These notes report only estimates from a machine-learned model of what the named methods would give, not calculations or measurements. Some random noise has been added.

In this work, the binding energy (energy released when two neutral defects form a neutral pair) for SiGe containing interstitial Cu and one H atom in an interstitial position as nearest neighbours at the surrogate HSE06 level is about 1.0 eV.
The surrogate HSE06 prediction for the neutral-interstitial binding energy of an interstitial Cu atom added to a complex of one vacancy and two In on adjoining lattice sites in Si is 2.8 eV.
According to surrogate HSE06, the cumulative binding energy for the dopant-decorated vacancy S2PV in germanium (remark: all defects neutral) equals 6.0 eV.
Estimated neutral-pair binding energy (positive when the pair is more stable than its separate neutral parts) for SiGe with Zn substituting for Si sitting right next to Cd substituting for Si (surrogate HSE06): 0.42 eV.
For the sequential binding energy (energy with which the preformed neutral cluster holds one further neutral interstitial) of interstitial vanadium attached to a vacancy with three As on neighbouring lattice sites in silicon, surrogate HSE06 yields 1.8 eV.
